Estimated by a model fitted to DFT

Q: What does estimated r2SCAN give for diffusion of the Sr$_{Al}$-V$_{Al}$ complex in θ-Al$_{2}$O$_{3}$ [C2/m, #12] (net charge -4)?
A: The migration barrier is 2.98 eV.

Q: What does ML-predicted HSE06 give for S on N's site next to interstitial C in wurtzite AlN [P63mc]?
A: The pair binding energy (neutral pair from neutral constituents, isolated defects minus complex) is 2.59 eV.